{"compound": "AlPSe2S2", "space_group": "#23", "system": "Ti on the Al site (TiAl), in the growth that favours it most", "method": "ML-r2SCAN+rVV10 with HSE06 band edges", "remark": "further charges may be stable", "E_form at the VBM (q = 0) [eV]": 1.26}
{"compound": "C8H10O3", "space_group": "#2", "system": "O interstitial (O_i), in the growth that favours it most", "method": "ML-r2SCAN with HSE06 band edges", "remark": "further charges may be stable", "E_form at the VBM (q = 0) [eV]": 1.85}
{"compound": "Sr(AsF6)F", "space_group": "P-1", "system": "interstitial F, in the growth that favours it most", "method": "ML-r2SCAN with HSE06 band edges", "remark": "further charges may be stable", "E_form at the VBM (q = 0) [eV]": 2.09}
{"compound": "Zn2CaSb2", "space_group": "#164", "system": "Zn vacancy defect (VZn), in the growth that favours it most", "method": "ML-r2SCAN+rVV10 with HSE06 band edges", "remark": "further charges may be stable", "E_form at the VBM (q = 0) [eV]": 0.67}